tetragonal Mn-Pt-Ga compound MnPt₁₂Ga₃ [P4/mmm] was studied in ML-DFT (r2SCAN), where its formation energy equals -0.47 eV atom⁻¹.
orthorhombic erbium magnesium tin telluride (Er₁₅MgSn₆Te₇) [Cmce] was studied in ML-DFT (r2SCAN) (remark: 4f levels left out), where its estimated band-gap energy equals 0.00 eV.
Within ML-DFT (r2SCAN), tetragonal Al-V-Zn-Co compound Al₂V₂ZnCo [I4₁/amd] is found to have a resistivity ρ at 300 K of 47 μΩ cm.
Within an ML model of a learned potential, amorphous Te₇₇Si₂₃ is found to have a density (d) of 4.69 g/cm3.
tetragonal Co-Ir-Ga compound Co₂IrGa₃ [P4/nmm] was studied in ML-DFT (r2SCAN), where its formation energy equals -0.27 eV atom⁻¹.
The (1 2 1) surface plane of orthorhombic tin selenide (Sn₃Se₄) [Pbam] was studied in ML-r²SCAN+D4, where its surface energy σ equals 0.21 J/m2.
Within ML-r²SCAN+U, monoclinic barium magnesium vanadium fluoride (BaMgVF₆) [C2/c] is found to have an average electron effective mass of 0.57 m_e.
triclinic americium chloride (AmCl₄) [P1̄] was studied in ML-r²SCAN+rVV10, where its average electron effective mass equals 11.9 m_e.
Within ML-r²SCAN with HSE06 band edges, C on O's site in BaSi4O9 [P-6c2] (remark: further charges may be stable) is found to have a (0/-1) CTL above the VBM of 3.03 eV.
a BiOBr(001)/Cu(100) stack was studied in ML-r²SCAN+rVV10 (remark: this method failed a lab check), where its W_sep equals 0.67 J/m2.
Within ML-r²SCAN+rVV10 with HSE06 band edges, V_Se in monoclinic Se₂Sr₃Te [Cc] (in the growth environment that most promotes this defect) (remark: further charges may be stable) is found to have a ΔH_f (E_F = E_VBM + E_g/2) of 0.06 eV.
Within ML-DFT (r2SCAN), the (1 1 0) surface plane of tetragonal LaSSe [P4bm] is found to have a VBM depth below vacuum of 4.36 eV.
Within ML-r²SCAN+U, neutral v_O in orthorhombic barium orthovanadate (Ba₃V₂O₈) [Cmce] (O-rich) is found to have a formation enthalpy of 5.50 eV.
Within ML-DFT (r2SCAN), the (20-1) surface of Dy3Cu7P4 [C2/m] is found to have a r2SCAN-calculated fluorine adsorption energy ΔE_F of -2.57 eV.
Within ML-r²SCAN+rVV10 with HSE06 band edges, Cu(111) on Ca-ended CaTiO3(010) (orthorhombic perovskite structure) is found to have a Schottky barrier height for electrons of 1.18 eV.
Within ML-DFT (r2SCAN), orthorhombic silver rhodium sulfide (Ag₄₇RhS₂₄) [Amm2] is found to have a formation energy of -0.13 eV atom⁻¹.